Approximate values: calculated results with some random noise added.

If approximate HSE06 hybrid DFT is used for H migration by the interstitial mechanism in Si3N4 (P63/m, β-phase, charge -1), the resulting migration barrier along [0 0 1] is about 0.5 eV.
For reference, the approximate r2SCAN+rVV10 with HSE06 band edges valence-band offset (film minus the substrate) for a HfSe2 (0001) [P-3m1]/BP (111)B [F-43m] junction is -0.3 eV.
In approximate r2SCAN with HSE06 band edges, the barrier height ΦBp associated with a BeCu/Si (100) stack (remark: this method failed its lab check) is about 0.93 eV.
The approximate PBE0 data give the E(-2/-3) - E_VBM for oxygen-site carbon neighboring aluminum-site titanium in alpha-aluminum(III) oxide (remark: C_O–Ti_Al(-3) has rearranged away from the named sites) as 7.7 eV.
In this work, the migration barrier along [0 0 1] for interstitial vanadium diffusion in β-trisilicon tetranitride (charge state +2, unpaired electrons: 3) at the approximate r2SCAN meta-GGA level is 1.18 eV.
Approximate HSE06+SOC valence-band offset (first layer minus the second layer) for the junction between InAlP (6.25% In) and AlGaP (37.5% Al), coherently strained to (001)-oriented GaP: -0.16 eV.
Next is indium-site tungsten neighboring a native oxygen interstitial in indium gallium zinc oxide (P2/m, ordered alloy phase) (remark: the host may rearrange around W_In–O_i(0)), where approximate HSE06 hybrid DFT puts the binding energy Eb (W_In (q = +2) + O_i (q = -2) -> (W_In–O_i) (q = 0), positive means attraction) at 2.20 eV.
With exchange and correlation described by approximate PBE0, the binding energy Eb (Ti_Hf (q = 0) + Y_Hf (q = 0) -> (Ti_Hf–Y_Hf) (q = 0), positive means attraction) for hafnium-site titanium neighboring hafnium-site yttrium in ferroelectric orthorhombic hafnium(IV) oxide is about 0.05 eV.
Within the approximate HSE06 hybrid DFT approximation, the solute partitioning energy from silicon into Si0.5Ge0.5 for the Si0.5Ge0.5/Si(110) heterojunction with Na incorporated interstitially at the interface (1.19 x 10^14 cm^-2) (remark: the alloy is an ordered stand-in) takes the value about -0.29 eV.
Modelling germanium-site phosphorus neighboring germanium-site silicon in alpha-quartz germanium(IV) oxide with approximate HSE06 hybrid DFT, one finds that the binding energy Eb (neutral pair from neutral constituents, positive means attraction) is about -0.21 eV.
Applied to RhGe on SiGe(110), approximate r2SCAN with HSE06 band edges gives the barrier height ΦBp as about -0.1 eV.
Entry for the boron impurity occupying silicon site 2 in plane 4, surrounded by 4 Si, at an amorphous Ti0.50Si0.50 contact on silicon (sample 26): approximate HSE06+SOC change in n-type Schottky barrier height = 0.68 eV.
Next is hafnium-site lanthanum neighboring hafnium-site lanthanum in polar orthorhombic hafnium(IV) oxide (Pca21), where approximate r2SCAN meta-GGA puts the binding energy Eb (La_Hf (q = -1) + La_Hf (q = -1) -> (La_Hf–La_Hf) (q = -2), positive means attraction) at about 0.06 eV.
We consider zinc on the gallium site neighboring zinc on the gallium site in indium gallium zinc oxide (P2/m, ordered alloy phase), for which the approximate PBE0 binding energy Eb (Zn_Ga (q = 0) + Zn_Ga (q = 0) -> (Zn_Ga–Zn_Ga) (q = 0), positive means attraction) is about 0.4 eV.
The short answer is that the approximate HSE06 hybrid DFT highest saddle-point energy for solute jumps for oxygen-vacancy-assisted migration of oxygen-site carbon in tetragonal tin(II) oxide (charge state 0) is about 1.39 eV.
The approximate r2SCAN+rVV10 with HSE06 band edges value of the barrier height ΦBp for the monolayer SnO/Fe (100) interface (remark: the sheet didn't stay whole; this method failed a lab check: a barrier's change between two contacts, against spectra) is 1.91 eV.
Result for Cl migration by the vacancy mechanism in In2O3 (Ia-3, bixbyite, on O's site, paired with a vacancy of O, charge +3), approximate r2SCAN meta-GGA level, barrier to long-range migration in three dimensions: about 2.43 eV.
In the case of Tl substituting for Ge or Si at the Si/Si0.75Ge0.25(001) interface (1.66 x 10^14 cm^-2) (remark: the alloy is an ordered stand-in), the interfacial segregation energy relative to bulk Si0.75Ge0.25 from approximate HSE06 hybrid DFT is about 0.02 eV.
